Estimated by a model fitted to DFT

Q: What does ML-predicted r2SCAN+rVV10 give for I41md TaAs(001) on Pna21 MgSiN2(100) (remark: this method failed a lab check: work of separation)?
A: The ideal work of separation (W_sep) is 2.48 J/m^2.